Estimates, from a fitted model

Table. ML-estimated band gap [eV].
KInMo2O6 1.2
Li2NiSn0.75In2.25S8 (Fd-3m) 1.5
Te2Pb3I2O6 (C2/m) 2.8
LaScSe3 1.3
RbYHgO3 3.6
Ge0.96Si0.04O2 4.9
La5Cu5.8236Sn0.5064S7O4 2.3
SrYbLiS3 2.7
Zn0.08Mg0.92Sc2S4 2.9
VGeHO4 2.3
C0.4Mo0.6Se2 1.3
Na4In3Sb9Se15S5 1.4
Zn0.82Mg0.18Ga2O4 4.6
Ca3Fe2N4 0.72
Rb2P0.03W0.97S4 2.5
PtCd3(SCl2)2 2.2